At the ML-r2SCAN+rVV10 level, melt-quenched amorphous Al₀.₃₈Si₀.₃₄Zr₀.₂₈O₁.₃₁₆N₀.₃₂₉ (remark: a learned potential made the glass) shows a Young's modulus of 132 GPa.
According to ML-r2SCAN+rVV10, amorphous As33Te47Sn20 (remark: a learned potential made the glass) has a Young's modulus of 23.7 GPa.